ML estimates for real and hypothetical materials (not calculations)

Within ML-r²SCAN, K8ThMo6O24 in P-1 is found to have a CBM effective mass of 20 m_e. C16H13NO3 in C2/m was studied in ML-r²SCAN+rVV10, where its CBM effective mass equals 6 m_e. C10H11BrClFS3 in P21 was studied in ML-r²SCAN+rVV10, where its CBM effective mass equals 6 m_e. BaMgSe3Sr in P-1 was studied in ML-r²SCAN, where its CBM effective mass equals 0.5 m_e. Cl2I4ThTl2 in C2/m was studied in ML-r²SCAN+rVV10, where its CBM effective mass equals 1.6 m_e. C30H40N2O2S4 in P-1 was studied in ML-r²SCAN+rVV10, where its CBM effective mass equals 5 m_e. BaCd2O2Se2Sr in P3m1 was studied in ML-r²SCAN, where its CBM effective mass equals 0.23 m_e. Rb2S5Si2 in Cmcm was studied in ML-r²SCAN, where its CBM effective mass equals 1.3 m_e. α-AlH8KN4 was studied in ML-r²SCAN, where its CBM effective mass equals 0.5 m_e. Cs3Na3H4Au2 in R-3m was studied in ML-r²SCAN, where its CBM effective mass equals 0.5 m_e. Rb6Si2Hg3Pd2Se12 in P4mm was studied in ML-r²SCAN+rVV10, where its CBM effective mass equals 0.8 m_e. AlBiCa2Se6 in P2_1/c was studied in ML-r²SCAN, where its CBM effective mass equals 0.5 m_e. Within ML-r²SCAN+U, O6P2Ru in C2/c is found to have a CBM effective mass of 4 m_e. Br7SV3 in Cm was studied in ML-r²SCAN+U+rVV10, where its CBM effective mass equals 9 m_e. Within ML-r²SCAN+U, ZnMoO3 in R-3 is found to have a CBM effective mass of 4 m_e. HfO6Se2 in R-3 was studied in ML-r²SCAN+rVV10, where its CBM effective mass equals 1.6 m_e. Ba8Br21ClP2Sr6 in Cm was studied in ML-r²SCAN+rVV10, where its CBM effective mass equals 0.9 m_e. Cs2GaInTe4 in I-42m was studied in ML-r²SCAN+rVV10, where its CBM effective mass equals 0.4 m_e. Within ML-r²SCAN+rVV10, without spin-orbit coupling, over all directions, Li4NbCd2GeS8 in Pnn2 is found to have a CBM effective mass of 2.5 m_e. LiS5V2 in C2/m was studied in ML-r²SCAN+U, where its CBM effective mass equals 2.2 m_e. HgMgO8S2 in P2_1/c was studied in ML-r²SCAN, where its CBM effective mass equals 0.7 m_e. Within ML-r²SCAN, Cl3IO24Sr4V8 in C2/c is found to have a CBM effective mass of 13 m_e. Within ML-r²SCAN+rVV10, AgCsPuS3 in Cmcm is found to have a CBM effective mass of 8 m_e. Within ML-r²SCAN, without spin-orbit coupling, over all directions, B7Be3N7Te3 in P1 is found to have a CBM effective mass of 0.6 m_e. Within ML-r²SCAN, InSbTeO5(TeO3) in P2/c is found to have a CBM effective mass of 1.1 m_e. Ca2FeO5Zr in Pnma was studied in ML-r²SCAN+U, where its CBM effective mass equals 1.4 m_e. NaTlMg2O4 in I4/mmm was studied in ML-r²SCAN, where its CBM effective mass equals 0.3 m_e. AgB3H4O7 in C2/c was studied in ML-r²SCAN, where its CBM effective mass equals 0.6 m_e. Within ML-r²SCAN, AlFO4Te in C2/c is found to have a CBM effective mass of 0.5 m_e. Within ML-r²SCAN+rVV10, CeLa2Rb3S6 in C2/m is found to have a CBM effective mass of 1.4 m_e. Be3CaNb4O18Sr4 in Pbcn was studied in ML-r²SCAN, where its CBM effective mass equals 2.2 m_e. Al7K3Sb20Sr15 in P-1 was studied in ML-r²SCAN+rVV10, where its CBM effective mass equals 1.1 m_e.